Crystal; Space group; Case; Theory; Volumetric heat capacity at constant volume [MJ/(m³ K)]
Li7YZr2N6; P-31m; at 300 K; ML-r²SCAN; 2.97
Lu2Nb2PSe11S2; No. 15; temp. 300 K; ML-r2SCAN+rVV10; 1.50
LiCaAs; No. 129; temp. 300 K; ML-r2SCAN+rVV10; 1.82
RbErTe2; No. 143; temp. 300 K; ML-r2SCAN+rVV10; 1.10
AgPbSbTe3; No. 156; temp. 300 K; ML-r²SCAN; 1.34
K2RuO3(OH)2; No. 19; temp. 300 K; ML-r²SCAN; 2.03
Sr2Ga2O2Se3; C2/m; at 300 K; ML-r2SCAN+rVV10; 1.69
Cd2Si2Ag5BiTe8S2; No. 2; temp. 300 K; ML-r2SCAN+rVV10; 1.33
Bi4W2TeO15; No. 15; temp. 300 K; ML-r2SCAN+U; 2.39
TlYbS2; No. 166; temp. 300 K; ML-r²SCAN; 1.55
Cs2Sr2NpO6; No. 12; temp. 300 K; ML-r²SCAN; 1.72
ZnY2Se3S; No. 1; temp. 300 K; ML-r2SCAN+rVV10; 1.55
Na2Cr2US6; No. 12; temp. 300 K; ML-r2SCAN+rVV10; 1.81
YAgSeS; No. 4; temp. 300 K; ML-r2SCAN+rVV10; 1.72
Dy2CaB8O16; No. 14; temp. 300 K; ML-r²SCAN; 2.35
CuPo2O2(AsO4)2; No. 6; temp. 300 K; ML-r²SCAN; 2.21
Ba5Cd3Ga6N2O14; No. 123; temp. 300 K; ML-r²SCAN; 2.30
Al2Ge2O7; No. 12; temp. 300 K; ML-r²SCAN; 2.61
Na8SnP4; No. 227; temp. 300 K; ML-r²SCAN; 1.59
Mg2CdZnSe4; No. 121; temp. 300 K; ML-r2SCAN+rVV10; 1.51
Mg3Te2S; Cc; at 300 K; ML-r2SCAN+rVV10; 1.29
K4ZnAs2; No. 139; temp. 300 K; ML-r2SCAN+rVV10; 1.13
FeSi2Sb2As6Se2; No. 45; temp. 300 K; ML-r2SCAN+rVV10; 1.61
NbCo2SbO6; No. 146; temp. 300 K; ML-r2SCAN+U; 2.68